Approximate values: calculated results with some random noise added.

Within the approximate r²SCAN approximation, the interface segregation energy with respect to a bulk-like site in Si0.5Ge0.5 for lead substituted for germanium or silicon at the interface of Si0.5Ge0.5 grown on Si(001) (0.84×10¹⁴ cm⁻²) (remark: the alloy is an ordered stand-in) takes the value about -0.02 eV.
[approximate r²SCAN] The interface segregation energy with respect to a bulk-like site in In0.5Al0.5P for S in place of P at the interface of In0.5Al0.5P on In0.5Ga0.5P(001) (0.78×10¹⁴ per cm²) is about -0.06 eV.
In the case of thallium substituted for germanium or silicon at the interface of Si0.5Ge0.5 grown on Si(111) (1.95×10¹⁴ cm⁻²) (remark: the alloy is an ordered stand-in), the interface segregation energy with respect to a bulk-like site in Si0.5Ge0.5 from approximate r²SCAN is 0.0 eV.
For reference, the approximate HSE segregation energy from bulk Si for bismuth substituted for germanium or silicon at the interface of Si0.5Ge0.5 grown on Si(110) (1.19×10¹⁴ cm⁻²) (remark: the alloy is an ordered stand-in) is 0.0 eV.
Density functional theory with approximate r²SCAN puts the interface segregation energy with respect to a bulk-like site in Si0.25Ge0.75 for substitutional Se on Ge or Si sites at the Ge/Si0.25Ge0.75(001) interface (1.59×10¹⁴ cm⁻²) (remark: the alloy is an ordered stand-in) at -0.03 eV.
The approximate HSE interface segregation energy with respect to a bulk-like site in GaAs for Bi replacing As at the interface between Al0.25Ga0.75As and the GaAs(001) substrate (1.56×10¹⁴ cm⁻²) is 0.04 eV.
The predicted interface segregation energy with respect to a bulk-like site in In0.5Al0.5As for P replacing As at the interface between In0.5Al0.5As and the In0.5Ga0.5As(001) substrate (1.44×10¹⁴ cm⁻²), using approximate r²SCAN, is 0.06 eV.
If you need the interface segregation energy with respect to a bulk-like site in Si0.75Ge0.25 for In in place of Ge or Si at the interface of Si0.75Ge0.25 on Si(001) (0.84×10¹⁴ per cm²) (remark: the alloy is an ordered stand-in), approximate r²SCAN gives 0.0 eV.
